Surrogate-model predictions

compound  theory  remark  work of separation [J/m²]
cubic Nb3Ge (110) on cubic In2O3 (110)  ML-predicted r2SCAN+rVV10  this method failed a lab check: work of separation  3.73
cubic RuAl (110) on cubic Laves phase YRh2 (110)  ML-predicted r2SCAN+rVV10  -  4.04
B2 HoHg (100) on vacancy-ordered double perovskite Cs2ZrCl6 (100)  ML-predicted r2SCAN+rVV10  this method failed a lab check: work of separation  0.42
tetragonal Co2B (110) on trigonal TiSe2 (0001)  ML-predicted r2SCAN+rVV10  -  1.77
Fm-3m YSb(100) on P63/mmc Be(0001)  ML-predicted r2SCAN+rVV10  -  1.39
R-3m GaGeTe(0001) on R-3m Cs2O(0001)  ML-predicted r2SCAN+rVV10  -  0.31
hexagonal YSi2 (11-20) on orthorhombic V2MoO8 (010)  ML-predicted r2SCAN+rVV10  this method failed a lab check: work of separation  2.5
Y(0001) on Ru-ended RuSi(111) (caesium chloride structure)  ML-predicted r2SCAN+rVV10  this method has passed no lab check, and failed one on pairs that react  3.92
tetragonal MoSi2 (001) on NaCl-type NaI (100)  ML-predicted r2SCAN+rVV10  this method failed a lab check: work of separation  0.44
pyrochlore Bi2Ru2O7 (111) on B32 LiGa (111)  ML-predicted r2SCAN+rVV10  -  2.24
orthorhombic BaZnF4 (010) on rhombohedral KPrS2 (10-14)  ML-predicted r2SCAN+rVV10  -  0.6
Td-TaIrTe4 (001) on orthorhombic ScSi (010)  ML-predicted r2SCAN+rVV10  -  1.07
cubic Nb3Al2C (100) on tetragonal Ti5Se4 (110)  ML-predicted r2SCAN+rVV10  -  2.16
rhombohedral NaScO2 (10-14) on half-Heusler TaRuSb (110)  ML-predicted r2SCAN+rVV10  -  1.05
wurtzite-derived Zn2PN3 (100) on trigonal GeO2 (10-10)  ML-predicted r2SCAN+rVV10  -  2.35
hexagonal PtSb (10-10) on cubic ScAl3 (110)  ML-predicted r2SCAN+rVV10  -  2.31
rhombohedral ZnPtF6 (01-12) on orthorhombic Si2N2O (100)  ML-predicted r2SCAN+rVV10  -  2.54
cubic LuMg (100) on orthorhombic NiGe (001)  ML-predicted r2SCAN+rVV10  -  3.23
Im-3m Ta(110) on Pm-3m FeNi3(110)  ML-predicted r2SCAN+rVV10  -  4.84
hexagonal Ti (10-10) on orthorhombic GaO2H (100)  ML-predicted r2SCAN+rVV10  this method failed a lab check: work of separation  4.8
tetragonal MoO2 (001) on rhombohedral NaTlO2 (10-14)  ML-predicted r2SCAN+rVV10  this method failed a lab check: work of separation  2.49
body-centered cubic Mo (100) on zircon-type ZrSiO4 (100)  ML-predicted r2SCAN+rVV10  this method failed a lab check: work of separation  1.56
SiC (111)B (F-43m) on orthorhombic KCuO2 (010)  ML-predicted r2SCAN+rVV10  -  1.04
tetragonal Ni3P (110) on rhombohedral KYS2 (10-14)  ML-predicted r2SCAN+rVV10  this method failed a lab check: work of separation  0.96